Estimates from a network trained on simulations for possibly hypothetical materials.

glassy Si0.85In0.15O1.93 was studied in ML-r2SCAN with HSE06's shift (remark: a learned potential made the glass; this method failed a lab check), where its predicted E_Tauc equals 5.0 eV.